# A fitted model's guesses for possibly hypothetical materials (not simulated directly)

Crystal	Symmetry	Method	Predicted E<sub>gap</sub> [eV]
Zn<sub>3</sub>Ta<sub>14</sub>S<sub>24</sub>	P1	ML-HSEsol	0.37
Sr<sub>6</sub>Bi<sub>2</sub>Ga<sub>12</sub>O<sub>27</sub>	R3	ML-HSE	4.55
Ca<sub>3</sub>TiO<sub>5</sub>	P4/mbm	ML-HSE	4.27
HgK2O4Sn	Pmn21	ML-GW (G₀W₀@HSE06)	3.54